Values estimated by a neural network for known or invented materials

compound  space group  case  theory  remark  result
film of Pb(111) on Sr(10$\bar{1}$0)  -  -  ML-r2SCAN+rVV10  this method failed a lab check  work of separation 1.31 J/m²
Sr3YbRhO6  R-3c  Sr migration by the vacancy mechanism, charge: 2, path: the easiest  ML-HSE06 on a learned potential's paths  -  migration barrier 1.48 eV
ruthenium containing dissolved yttrium at 400 kelvin  -  -  ML-r2SCAN  -  free energy of segregation to grain boundaries -1.16 eV
BeCN$_{2}$  #122  Ag dopant on a Be site  ML-DD-RSH-CAM  further charges may be stable  transition level above valence band (0/-1) 2.65 eV